Task: estimate the ML-r2SCAN+rVV10 result for GdH$_2$Cl in R-3m.
Answer: distance to the next valence band of its spin 1.279 eV

Q: What does ML-r2SCAN shifted to the HSE06 gap give for MgZnSi$_2$P$_4$ in I-4?
A: The refractive index at 589 nm (along c) is 3.20.

Q: What does ML-r²SCAN give for Te$_4$O in Pmmm?
A: The resistivity times mean free path is 25.9 ×10⁻¹⁶ Ω m².

Q: What does ML-r2SCAN+U and HSE06 give for GaMo$_3$O$_9$ in Cc?
A: The birefringence is 0.201.